At the ML-r2SCAN with HSE06 band edges level, an O atom occupying a S lattice site in AgCd2AlS4 [No. 121] (in the growth that favours it most) (remark: further charges may be stable) shows a formation energy at the VBM for charge state 0 of 1.61 eV.
According to ML-r2SCAN, Ni3Zr4Zn2 [No. 12] has an ε2^inter(5 eV) of 8.8.
According to ML-r2SCAN, Zr2TaWC4 [No. 166] has a width of the photon-energy range with hyperbolic dispersion of 0.000 eV.
At the ML-r2SCAN+rVV10 level, amorphous Si51C24N12H13 (2.463 g/cc) (remark: a learned potential made the glass; the potential biases the coordination) shows an average coordination number of 3.8.
According to ML-r2SCAN+rVV10, C16H12Cl2KN8 [No. 2] has a longitudinal sound velocity of 3.56 km s⁻¹.
According to ML-r2SCAN, silver selenate [No. 70] has a cohesive energy Ec of 3.34 eV per atom.
According to ML-r2SCAN, RhCu4 [No. 166] has a maximum local magnetic moment of 0.357 Bohr magnetons.
At the ML-r2SCAN level, CaCuLa(PO4)3 [Cmc21] shows a largest sphere-integrated spin magnetic moment of 0.72 Bohr magnetons.